Surrogate-model predictions

formula & theory & remark & work of separation [J/m^2] \\
\hline
Ti$_{2}$O(0001)/Ba$_{5}$Ta$_{4}$O$_{15}$(0001) & ML-r2SCAN+rVV10 & this method failed a lab check: work of separation & 1.9 \\
ScB$_{2}$(10$\bar{1}$1)/ZrSi$_{2}$(001) & ML-r2SCAN+rVV10 & - & 2.85 \\
LaH$_{2}$(111)/ZrC(100) & ML-r2SCAN+rVV10 & - & 1.8 \\
Fm-3m ThSe(100) on P63/mmc Cr2AlC(10-10) & ML-r2SCAN+rVV10 & - & 1.19 \\
Mo(110)/AlTi$_{4}$N$_{3}$(0001) & ML-r2SCAN+rVV10 & - & 5.78 \\
P21212 Pd7Se4(010) on C2/m TaSb2(001) & ML-r2SCAN+rVV10 & - & 2.97 \\
Y$_{3}$Ge$_{5}$(001)/Mo$_{3}$B$_{2}$(100) & ML-r2SCAN+rVV10 & - & 3.02 \\
Zn(0001) on Si3N4(10−10) (α-silicon nitride structure) & ML-r2SCAN+rVV10 & this method failed its lab check & 1.68 \\
ScAl$_{3}$(110)/tetragonal PbTiO$_{3}$(100) & ML-r2SCAN+rVV10 & this method failed a lab check: work of separation & 2.2 \\
TiAl$_{3}$(001)/MoP(0001) & ML-r2SCAN+rVV10 & - & 5.05 \\
Bi$_{2}$O$_{2}$Se(112)/ZrS$_{2}$(0001) & ML-r2SCAN+rVV10 & - & 0.39 \\
cubic TaN(100)/FeAs$_{2}$(101) & ML-r2SCAN+rVV10 & this method failed a lab check: work of separation & 2.6 \\
Sc$_{5}$Ge$_{3}$(10$\bar{1}$0)/YSi(001) & ML-r2SCAN+rVV10 & - & 2.12 \\
AlP(110)/ZnF$_{2}$(110) & ML-r2SCAN+rVV10 & - & 1.63 \\
GaGeTe(0001)/Ba$_{2}$ZnBi$_{2}$(110) & ML-r2SCAN+rVV10 & - & 0.35 \\
Ir(001) bonded to Li$_{2}$O(110) & ML-r2SCAN+rVV10 & this method failed a lab check: a work of adhesion's change between two substrates & 1.72 \\
XeF$_{3}$(11$\bar{1}$)/PbSe(100) & ML-r2SCAN+rVV10 & - & 1.52 \\
PrOBr(001)/Co$_{3}$O$_{4}$(100) & ML-r2SCAN+rVV10 & - & 1.26 \\
LaRh$_{2}$(100)/Cu$_{3}$NbSe$_{4}$(110) & ML-r2SCAN+rVV10 & this method failed a lab check: work of separation & 2.04 \\
Al(111) bonded to Ni$_{2}$B(101) & ML-r2SCAN+rVV10 & this method has passed no lab check, and failed one on pairs that react & 4.07 \\
RbSmO$_{2}$(10$\bar{1}$4)/MoO$_{3}$(100) & ML-r2SCAN+rVV10 & - & 1.11 \\
TaB(010)/NiTe$_{2}$(0001) & ML-r2SCAN+rVV10 & - & 3.01 \\
P42/n Zr3Si(110) on C2/c Pd5B2(100) & ML-r2SCAN+rVV10 & - & 4.16 \\
P6/mmm NbAu2(11-20) on Pa-3 FeS2(100) & ML-r2SCAN+rVV10 & this method failed a lab check: work of separation & 1.99 \\
TiRu(111)/GdAlO$_{3}$(100) & ML-r2SCAN+rVV10 & this method failed a lab check: work of separation & 2.41 \\
CuS(0001)/TlCl(110) & ML-r2SCAN+rVV10 & this method failed a lab check: work of separation & 0.61 \\
Ag(110)/Sr$_{3}$Ti$_{2}$O$_{7}$(001) & ML-r2SCAN+rVV10 & this method failed a lab check: work of separation & 0.76 \\
Ti$_{6}$O(0001)/Rh(100) & ML-r2SCAN+rVV10 & - & 6.56 \\
HfB$_{12}$(111)/TbZn(100) & ML-r2SCAN+rVV10 & - & 4.38 \\
RuO$_{2}$(101)/FePt(101) & ML-r2SCAN+rVV10 & - & 2.65 \\
P-31c Ti3O(0001) on Pm-3m HoRh(100) & ML-r2SCAN+rVV10 & - & 4.61 \\
Pm-3m YZn(100) on P63/mmc Cr2AlC(0001) & ML-r2SCAN+rVV10 & - & 3.8 \\